ML-r²SCAN+rVV10 gives Fm-3m Ni(100) on a F-43m GaAs(110) substrate (remark: this method failed a lab check) a work of separation of 2.77 J/m².

ML-r²SCAN predicts that glassy Zn–Ti–Sn–O (16.3 at.% Zn, 14 at.% Ti, 8.5 at.% Sn and 61.2 at.% O) (remark: a learned potential made the glass) has a static dielectric constant of 19.0.

ML-HSE06 gives NbBe8P15 in Cm, #8 an estimated band gap of 0.78 eV.

ML-r²SCAN+rVV10 gives glassy Hf–La–Mg–O (18 at.% Hf, 10.4 at.% La, 10 at.% Mg and 61.6 at.% O) (remark: a learned potential made the glass) a formation energy of -3.58 eV/atom.